Properties predicted by machine learning for possibly hypothetical materials (not calculations):

* melt-quenched amorphous Sb–Te–S (43 at.% Sb, 45 at.% Te and 12 at.% S): ML-DFT (r2SCAN) (remark: a learned potential made the glass) DC dielectric constant 41.8
* a-SiO$_2$/a-HfO$_2$ heterostructure with a ternary oxide interlayer of 50 cation% Ac and 50 cation% Ge: ML-DFT (r2SCAN) (remark: a learned potential made the glass; this method failed a lab check; the HfO2 is largely crystalline) change in threshold voltage -0.412 V
* EuCoF6 in C2: ML-r2SCAN+U modulus of elasticity in shear 26.7 GPa
* Be$_4$B/Ge(100) contact: ML-DFT (r2SCAN) interface energy per unit area 1.40 J m-2
* ZrNi$_3$/InAs(100) contact: ML-r2SCAN with HSE06 band edges (remark: this method failed a lab check) Schottky barrier to the conduction band -0.43 eV
* orthorhombic W$_5$Ge$_3$ in Cccm, (0 1 0)-oriented surface: ML-DFT (r2SCAN) electron work function 4.56 eV
* tetragonal BeMnPtB in P4mm: ML-DFT (r2SCAN) modulus of elasticity in shear 95 GPa
* tetragonal BeCa$_3$ON$_2$ in P4/mmm: ML-DFT (r2SCAN) average electron effective mass 0.50 mₑ